Machine-learning estimates, not calculations

When the Sb_Sn-Cu_i pair in rutile SnO2 (P42/mnm) is calculated with ML-predicted HSE06 (remark: shallow levels aren't counted), the CBM-referenced depth of ε(+3/+2) is 1.77 eV.

When Si substituting for Ce beside La in place of one Ce atom in fluorite CeO2 is calculated with surrogate HSE06 (remark: shallow levels aren't counted), the energy of the +1/0 transition below the conduction band bottom is 2.72 eV.

When the first-neighbour pair formed by the N interstitial and an interstitial H atom in 2H-WSe2 is calculated with ML-HSE06 (remark: shallow levels aren't counted), the depth of the +2/0 level below the CBM is 1.44 eV.

We ran ML-HSE06 on a single Be atom replacing Si as a nearest neighbour of one Cu atom in an interstitial position in alpha-quartz SiO2 (P3221) (remark: shallow levels aren't counted) and found that its 0/-1 transition level relative to the CBM (downward) is 5.04 eV.

We ran ML-estimated HSE06 on In substituting for Si paired with an empty N lattice site at nearest-neighbour distance in β-Si3N4 (remark: shallow levels aren't counted) and found that its -2/-3 transition level relative to the CBM (downward) is 0.02 eV.

When the Cu_Zn-Re_Zn complex in wurtzite ZnO is calculated with surrogate HSE06 (remark: shallow levels aren't counted), the E_C − ε(+2/+1) is 0.72 eV.

We ran surrogate HSE06 on the Mg_Zr-Nb_Zr pair in m-ZrO2 (remark: shallow levels aren't counted) and found that its CBM-referenced depth of ε(-2/-3) is 0.37 eV.

When Ba on Cd's site next to Cu on Cd's site in sphalerite-type CdTe is calculated with ML-predicted HSE06 (remark: shallow levels aren't counted), the 0/-1 thermodynamic level below the CBM is 1.2 eV.

When Y on Al's site next to interstitial Co in θ-Al2O3 (C2/m) is calculated with surrogate HSE06 (remark: shallow levels aren't counted), the distance of the +2/+1 level below the conduction band is 4.21 eV.

When a vacancy on the Ge sublattice directly beside one La atom in place of a host Ge atom in quartz-type GeO2 is calculated with ML-predicted HSE06 (remark: shallow levels aren't counted), the transition level below conduction band (0/-1) is 3.05 eV.

We ran surrogate HSE06 on a N monovacancy neighboring an interstitial vanadium atom in AlN (remark: shallow levels aren't counted) and found that its transition level ε(3+/2+) measured down from the CBM is 4 eV.

We ran ML-HSE06 on Sb on the Ga sublattice immediately neighbouring the Cu_Ga substitutional defect in ZB GaAs (remark: shallow levels aren't counted) and found that its depth of the +1/0 level below the CBM is 1.29 eV.